Machine-learning estimates, not calculations

In$_{Hf}$–Zr$_{Hf}$ in ferroelectric orthorhombic HfO$_2$ was studied in ML-estimated HSE06 hybrid DFT (remark: shallow levels aren't counted), where its transition level above valence band (+1/0) equals 0.47 eV.
Within ML-estimated r2SCAN meta-GGA, interstitial C diffusion in monoclinic Al$_2$O$_3$ [C2/m] (θ-phase, q=+2) is found to have a migration barrier of 1.33 eV.
Cu$_{i}$–Si$_{i}$ in diamond cubic Si was studied in surrogate HSE06 hybrid DFT, where its binding energy (positive if they attract) (Cu_i(+1) + Si_i(0) → Cu_i–Si_i(+1)) equals 0.86 eV.